Every entry in this file is a machine-learned estimate of what the listed functional would return, not a calculated or measured result. Some random noise has been added.

If you need the dopant segregation energy (best interface site relative to the semiconductor interior, negative if the interface is preferred) for one Na atom in an interstitial position at the junction of Zn and Si(001) (remark: an idealized interface), ML-predicted r2SCAN gives -2.3 eV.
For the vacancy-centred As2ZnV cluster in germanium, the total binding energy (fully separated minus clustered, neutral charge states throughout) at the ML-predicted HSE06 level of theory is about 4.3 eV.
With exchange and correlation described by ML-predicted HSE06, the incremental binding energy (separate cluster and interstitial minus the combined complex, all neutral) for the complex formed when an extra N atom between lattice sites joins the N2V cluster in silicon is 3.28 eV.
The ML-predicted HSE06 number for the neutral-state binding energy of Be at a site normally held by Si adjacent to H at an interstitial site in SiGe, ordered as zinc blende (the real alloy is random) is 2.0 eV.
[ML-predicted HSE06] The neutral binding energy (referenced to the two isolated neutral defects, positive if pairing is favoured) for the nearest-neighbour configuration of a single C atom replacing Ti and a single In atom replacing Ti in anatase TiO2 is 0.8 eV.
For an interface between Cr (bcc) and Ge(111) containing P on the Ge sublattice (remark: an idealized interface), the segregation energy (best interface site versus semiconductor bulk, negative values favour pile-up) expected from ML-predicted r2SCAN is -2.09 eV.
When a film of CuPd(110) on bixbyite-type In2O3(110) with B at a dose of 4.1e14 cm^-2 at the interface (remark: not checked against measurements) is treated with ML-predicted r2SCAN, the work of adhesion (energy per area to part the interface into relaxed surfaces, leaving the impurity where the energy is lower) is 2.2 J/m².
The entry for substitutional O on the Se site with Br on the Se sublattice as its nearest neighbour in bulk 2H-WSe2 records the ML-predicted HSE06 binding energy (neutral pair relative to its separate neutral parts, positive if bound) as 0.7 eV.
Method: ML-predicted r2SCAN; property: film-substrate work of separation (including relaxation, with the impurity remaining on the surface where it is more stable); structure: Al3Sc(111) on SiC(11-20) (4H structure) with F at an areal density of 7.5 nm^-2 trapped beneath the film (remark: not checked against measurements); value: 1.3 J/m2.
Evaluating the pair binding energy for Na occupying one Ge site and the Al_Ge substitutional defect on neighbouring sites in germanium (remark: all defects neutral) with ML-predicted HSE06 gives 1.13 eV.
The ML-predicted HSE06 result for the binding energy of interstitial Nb with an interstitial Ti atom as its nearest neighbour in anatase TiO2 (remark: all defects neutral) is about 0.2 eV.
The pair binding energy obtained with ML-predicted HSE06 for the first-neighbour pair formed by Bi on the N sublattice and Mg occupying one Si site in Si3N4 (remark: all defects neutral) is 3.8 eV.
Here the interface segregation energy (referenced to the dopant inside the semiconductor, negative if the best interface site attracts it) for an interstitial Mo atom at the interface of SiGe(001) with an overlayer of Ti2AlC (remark: an idealized interface) is given by ML-predicted r2SCAN as -2.95 eV.
Checked the ML-predicted r2SCAN minimum segregation energy (interface minus semiconductor interior, at the most favourable site) for one Cu atom in an interstitial position at the interface between YZn and Si(110) (remark: an idealized interface) and got -2.1 eV.
ML-predicted HSE06 trap binding energy (last interstitial only, all species neutral, positive if trapped) for the defect in silicon made by adding a single Ti interstitial to a single BiV defect: 2.5 eV.
The value we adopt for the ML-predicted r2SCAN interfacial segregation energy of the S interstitial at the SiGe(110) face beneath a layer of YGa2 (remark: an idealized interface) is -3.4 eV.
Density functional theory with ML-predicted r2SCAN+rVV10 puts the relaxed work of separation (cost per unit area of detaching the film, with the impurity on the more favourable face) for the Pb(001)/molybdenum disilicide-type WSi2(110) boundary decorated with 7.8 atoms/nm² of F (remark: this method has passed no lab check, and failed one on pairs that react) at 0.9 J/m2.
